Within ML-r2SCAN+rVV10, Cu2BeSnS4 (No. 198) is found to have a shear modulus of 33.8 GPa.
Ca5Sc2FePO8 (No. 33) was studied in ML-r2SCAN+rVV10, where its shear modulus equals 64 GPa.